These calculated values have been blurred a little, so none is exact

approximate r2SCAN gives H on interstitial sites carrying total charge +1 in BN (zinc-blende) an energy barrier for diffusion (excluding formation) (in all three dimensions) of 0.49 eV.
approximate r2SCAN predicts that Fe on interstitial sites [+3] in In2O3 (bixbyite, unpaired electrons: 5) has a rate-limiting migration barrier (in all three dimensions) of 1.31 eV.
approximate HSE06 predicts that the Al_Sc-V_Sc complex in bixbyite Sc2O3 (remark: the host may rearrange around Al_Sc–v_Sc(+1); the host may rearrange around v_Sc(+1)) has a binding energy (positive if they attract) (Al_Sc(0) + v_Sc(+1) → Al_Sc–v_Sc(+1)) of 0.46 eV.
approximate r2SCAN gives the +1 state of Ru on interstitial sites in LaAlO3 (R-3c) (rhombohedral, unpaired electrons: 1) a kinetic barrier to long-range diffusion (in all three dimensions) of 2.54 eV.
approximate HSE06 gives the nearest-neighbour pair of the In vacancy and N substituting for O in InGaZnO4 (P2/m) (an ordered alloy) (remark: N_O–v_In(+2) may not be converged; the host may rearrange around N_O(+2); the host may rearrange around v_In(0)) a binding energy (positive if they attract) (N_O(+2) + v_In(0) → N_O–v_In(+2)) of 6.09 eV.
approximate HSE06 gives a nearest-neighbor pair of a fluorine interstitial and lanthanum at a hafnium site in m-HfO2 (remark: the host may rearrange around La_Hf–F_i(+1); a lower state of La_Hf–F_i(+1) may be missing; the host may rearrange around La_Hf–F_i(0)) a position of the +1/0 level above the VBM of 0.37 eV.
approximate HSE06 gives B on Ga's site next to interstitial F in wurtzite GaN (remark: B_Ga–F_i(+1) can rearrange into a lower defect; B_Ga–F_i can rearrange into a lower defect; the host may rearrange around B_Ga–F_i(+1); F_i can rearrange into a lower defect) a binding energy of the complex formed via B_Ga(0) + F_i(+1) → B_Ga–F_i(+1) of 1.08 eV.
approximate HSE06 predicts that a nearest-neighbor pair of an indium atom occupying a silicon site and arsenic replacing a silicon atom in diamond cubic Si has a binding energy with pair and constituents neutral of 2.09 eV.